Q: What does ML-r2SCAN+rVV10 give for CaF<sub>2</sub>(111) (Fm-3m)/YSi<sub>2</sub>(001) (I4<sub>1</sub>/amd) (remark: this method failed a lab check)?
A: The work of separation W<sub>sep</sub> is 0.5 J/m^2.

Q: What does ML-r2SCAN+rVV10 with HSE06 band edges give for InAs(110) (F-43m) covered by Pd(110) (Fm-3m) (remark: this method failed a lab check)?
A: The n-type Schottky barrier is -0.3 eV.

Q: What does ML-r2SCAN+rVV10 with HSE06 band edges give for P63/mmc WS2(0001) on Fd-3m Ag2MoO4(110)?
A: The valence-band edge of WS<sub>2</sub> above that of Ag<sub>2</sub>MoO<sub>4</sub> is 0.7 eV.

Q: What does ML-DFT-r2SCAN give for the crystalline NiTiC<sub>2</sub>/amorphous HfO<sub>2</sub> interface, with 2 O/nm² at the interface (remark: a learned potential made the glass)?
A: The rigid work of separation is 3.4 J/m^2.

Task: estimate the ML-DFT-r2SCAN result for BiO(NO<sub>3</sub>) [Aem2].
Answer: m<sub>e</sub>* 1.4 m0

Q: What does ML-r2SCAN+rVV10 give for melt-quenched amorphous niobium silicon germanium lanthanum oxide (Si/(Nb+Si+Ge+La) = 0.16, Ge/(Nb+Si+Ge+La) = 0.15, La/(Nb+Si+Ge+La) = 0.08) (remark: a learned potential made the glass)?
A: The ΔE<sub>form</sub> is -2.8 eV per atom.

Task: estimate the ML-DFT-r2SCAN result for Fe<sub>5</sub>Sn [P-3m1].
Answer: r2SCAN plasma frequency 5.3 eV

Task: estimate the ML-r2SCAN with HSE06 band edges result for Pb on Bi's site in BiSbO4 [C2/c] (remark: further charges may be stable).
Answer: transition level ε(0/−1) measured from the VBM 1.3 eV

Task: estimate the ML-DFT-r2SCAN result for the (110) surface of SrBeAl7ZnSn [Pmc21].
Answer: specific surface energy 0.8 J/m^2

Q: What does an ML model of a learned potential give for melt-quenched amorphous aluminum lanthanum silicon oxide (La/(Al+La+Si) = 0.18, Si/(Al+La+Si) = 0.15)?
A: The density (d) is 3.6 g/cm^3.

Task: estimate the ML-DFT-r2SCAN result for Y3Tb3IrTe2 [P-62m].
Answer: bare plasma frequency ω<sub>pl</sub> 2.1 eV

Task: estimate the ML-DFT-HSE06 result for CuCrAs2Se6 [C2].
Answer: estimated energy band gap 0.8 eV

Q: What does ML-r2SCAN+rVV10 with HSE06 band edges give for a native bromine interstitial in Rb<sub>3</sub>Bi<sub>2</sub>Br<sub>9</sub> [P-3m1] (remark: further charges may be stable)?
A: The transition level ε(0/−1) measured from the VBM is 1.1 eV.

Task: estimate the ML-DFT-r2SCAN result for NaPtGa<sub>2</sub> [Cmcm].
Answer: bulk modulus B 60 GPa

Task: estimate the ML-HSE06 with spin-orbit coupling result for BeAlPTe [R3m].
Answer: estimated energy band gap 2.0 eV

Task: estimate the ML-r2SCAN+rVV10 with HSE06 band edges result for monolayer Bi<sub>2</sub>Se<sub>3</sub> in contact with Os(10-10) (remark: this method failed a lab check).
Answer: n-type Schottky barrier -0.4 eV

Q: What does ML-DFT-r2SCAN give for Tc<sub>2</sub>FeB (041) [Cmcm]?
A: The E<sub>vac</sub> − E<sub>F</sub> is 4.7 eV.

Task: estimate the ML-DFT-r2SCAN result for HfRh on ZnSe(001).
Answer: areal energy density of the interface 0.3 J/m^2

Q: What does ML-DFT-r2SCAN give for Ra/Cu site exchange in Cu<sub>2</sub>RaO<sub>4</sub> [I4<sub>1</sub>/a] (charge: 0)?
A: The ΔE for site exchange of a nearby atom pair is 4.9 eV.

Task: estimate the ML-DFT-r2SCAN result for LaNiCu<sub>11</sub> [C2/m].
Answer: bulk modulus B 135 GPa

Task: estimate the ML-DFT-r2SCAN result for TaAu<sub>2</sub>NbTe<sub>4</sub> [P-42m].
Answer: bulk modulus B 34 GPa

Task: estimate the ML-DFT-r2SCAN result for melt-quenched amorphous H-Fe-N (37 at.% Fe and 22 at.% N, balance H, 2.284 g/cm3) (remark: a learned potential made the glass).
Answer: zero-frequency dielectric constant 12

Q: What does ML-DFT-r2SCAN give for Sc<sub>2</sub>Fe<sub>3</sub>RuPt<sub>3</sub> [C2/m]?
A: The bulk modulus B is 170 GPa.

Q: What does ML-DFT-r2SCAN give for a neutral vacant vanadium site in V<sub>3</sub>Te [P4<sub>2</sub>/nbc] (in the vanadium-rich limit)?
A: The ΔE<sub>f</sub> is 1.1 eV.